According to ML-r2SCAN meta-GGA, tetragonal MgZn2Hf (110) (P4/mmm) has a surface energy of 1.57 J/m².
According to ML-r2SCAN meta-GGA, the (10-1) surface of TiNi2AsSe2 (P-1) has a surface energy of 0.34 J/m².